At the ML-DFT-r2SCAN level, RhSn2 on Ge(111) shows a specific interface energy γ_i of 0.64 J/m2.
At the ML-RPBE level, the (101) surface of C2SeYb2 in C2/c, no. 15 shows an OH adsorption energy (RPBE) of -1.23 eV.
According to ML-DFT-r2SCAN, Ag2CdSnO4 in Pna21 has an electronic part of the relative permittivity (ε_el) of 6.02.
At the ML-r²SCAN with HSE06's shift level, a-Ti25In6Sb6Te63 (remark: a learned potential made the glass; this method failed a lab check) shows a predicted Tauc band gap of 1.00 eV.
According to ML-HSE06 on a learned potential's paths, O migration by the vacancy mechanism in Cs2Al2OSe3 in P-1 (charge: -2, path: the easiest) has an activation energy for migration of 0.78 eV.
According to ML-r²SCAN+rVV10, P63/mmc Mg(10-11) on Fm-3m PbSe(100) (remark: this method failed a lab check) has an interfacial work of separation of 0.78 J/m2.
At the ML-DFT-r2SCAN level, the Pt(Ba) alloy at 550 K shows a Gibbs free energy of grain boundary segregation of -1.98 eV.
At the ML-r²SCANh level, Ba3In2Se6 in I4/mmm, no. 139 shows a static relative permittivity of 18.9.
According to ML-RPBE, the (112) surface of Sc2In3Bi3 in Pmmm has a ΔE_H (RPBE) of 0.20 eV.
At the ML-r²SCAN with HSE06 band edges level, the Hf2Ni/β-Ga2O3(-201) interface (remark: this method failed a lab check) shows an n-SBH of -0.31 eV.
According to ML-DFT-r2SCAN, Au6BiZn in P4/mmm, no. 123 has a predicted VBM–CBM gap of 0.00 eV.
According to ML-DFT-r2SCAN, the (0001) surface of ScLuS3 in P6322 has a VBM depth below vacuum of 6.16 eV.